Formula	Symmetry	Method	c-axis hole effective mass [m_0]
Co1 Na3 O4	Imm2, No. 44	ML-r2SCAN+U	11
La2 Li2 N11 Th5 V1	C2/c, No. 15	ML-r2SCAN	1.8